{"formula": "Ba4CaTiNb2O12", "sg": "R-3m", "xc": "ML-r2SCAN", "heat of formation [eV per atom]": -3.3}
{"formula": "Rh with K in solid solution (450 K)", "xc": "ML-r2SCAN", "GB segregation free energy [eV]": -1.8}
{"formula": "SnS2(0001) (P-3m1) grown on Sb2Se3(100) (Pnma)", "xc": "ML-r2SCAN+rVV10 with HSE06 band edges", "Ev(SnS2) - Ev(Sb2Se3) [eV]": -1.7}
{"formula": "V", "sg": "Im-3m, #229", "case": "dilute Si impurity", "xc": "ML-r2SCAN", "impurity solution energy relative to its pure element [eV]": -1.6}
{"formula": "MgO8Zn7", "sg": "Pmm2, #25", "xc": "ML-r2SCAN", "remark": "without LO-TO splitting", "ω_max(Γ) [cm-1]": 565}
{"formula": "amorphous 39.9Sc2O3–50.3GeO2–9.8SnO2 (mol%)", "xc": "ML-r2SCAN", "remark": "a learned potential made the glass", "ε(0)": 14}
{"formula": "Sn(110) (I41/amd) on a BAs(100) (F-43m) substrate", "xc": "ML-r2SCAN+rVV10 with HSE06 band edges", "remark": "this method failed a lab check", "Schottky barrier to the conduction band [eV]": 1.5}
{"formula": "Mo2OSe3", "sg": "P3, #143", "xc": "ML-r2SCAN+rVV10", "αV/3 at 300 K [ppm/K]": 8}
{"formula": "Rh2Sc", "sg": "Pnma, #62", "case": "Rh_Sc + Sc_Rh antisite pair, charge: 0", "xc": "ML-r2SCAN", "formation energy of a close antisite pair [eV]": 2.2}
{"formula": "tetragonal HfO2", "case": "Mo_Hf center", "xc": "ML-HSE06", "remark": "further charges may be stable", "(+/0) charge transition level above the VBM [eV]": 2.9}
{"formula": "LaAlO3(10-14) (R-3c) grown on BaMg2P2(0001) (P-3m1)", "xc": "ML-r2SCAN+rVV10 with HSE06 band edges", "Ev(LaAlO3) - Ev(BaMg2P2) [eV]": -3.1}
{"formula": "Al-ended LiAlO2(101) with a Ti(0001) overlayer", "xc": "ML-r2SCAN+rVV10", "remark": "this method failed a lab check", "W_sep [J/m^2]": 2.7}
{"formula": "SnO2(100) (P42/mnm) grown on CaMnO3(010) (Pnma)", "xc": "ML-r2SCAN+rVV10 with HSE06 band edges", "Ev(SnO2) - Ev(CaMnO3) [eV]": -0.3}
{"formula": "DyGe3O", "sg": "P-3m1", "xc": "ML-r2SCAN+rVV10", "incompressibility [GPa]": 93}
{"formula": "K4O3Zn", "sg": "Cc, #9", "case": "at 300 K", "xc": "ML-r2SCAN+U", "κ_lat without phonon-isotope scattering [W m-1 K-1]": 0.9}
{"formula": "two-layer NbInTe3 slab", "xc": "ML-r2SCAN+rVV10", "remark": "this method failed a lab check", "work of separation W_sep [J/m^2]": 0.32}